These calculated values have been blurred a little, so none is exact

approximate HSE06 predicts that substitutional N on the O site and a single Ca atom replacing Hf side by side in monoclinic HfO2 (remark: the host may rearrange around Ca_Hf–N_O(+4); Ca_Hf–N_O(+4) may not be converged) has a +4/+3 ionization level above the VBM of 0.78 eV.
approximate HSE06 predicts that a vacant C site directly beside substitutional As on the Si site in 4H-SiC has a +2/+1 charge-state transition energy above the VBM of 0.98 eV.
approximate HSE06 gives substitutional carbon on the oxygen sublattice paired with a fluorine atom occupying an oxygen site in α-quartz SiO2 (remark: C_O–F_O(+1) has rearranged away from the named sites; C_O–F_O(0) has rearranged away from the named sites) a position of the +1/0 level above the VBM of 1.48 eV.
approximate HSE06 predicts that a complex of C substituting for N and Sc on the Al site in wurtzite AlN (space group P63mc) has a thermodynamic 0/-1 level above the valence band of 1.98 eV.